Estimates, from a fitted model

Each compound, then its ML-estimated static dielectric constant ε_s
Be0.2Mg0.8O | 10
AgTa0.9Nb0.1O3 | 360
Ca1 O6 Pd1 Tm2 | 16
Bi3 Ca4 O10 Pr1 | 23
Nd2 O13 S2 Te2 [P-1] | 12
Fe2 K4 Se5 | 9
Mg0.78Fe0.22O | 11
Ca2MnSO6 | 10
Ba1 Cs2 O12 P4 | 6.4
In2Si2Cd2S9 | 10
Bi3 Ca4 Gd1 O10 | 19
Bi2 Fe1 Mn1 S6 | 33
Ho1 Nd1 O3 | 23
Hf0.31Zr0.69PbO3 [P4mm] | 160
Ba2 Ni2 O11 Ti2 Yb2 | 26
B3 Nd1 O10 Sr4 | 11
Sr3.75Ba1.25Ta3NbO15 | 35
K2 O7 Si2 Sr2 | 8
Ba1 Gd6 Ge7 O24 | 12
F3 Na1 Pd1 | 7.0
Mg0.96Mn0.04O2H2 | 7.7
Na1.11Ag0.89MoO4 | 7.9
O6 Pr2 W1 | 21
Cd1 Mn3 O4 | 17
SrN2O5.85S0.15 | 5.6
Ge2 O7 Pt1 Sr2 | 9
La1 Nb2 O7 Rb1 [Pmc21] | 64
Eu1 O6 Sc3 | 19
H1 Mo1 O4 Sm1 | 16
Na6Ca3S4O18 | 7.4
Be1 Cd1 F11 K3 Mo1 | 6.5
Cr1 S3 Tb1 | 20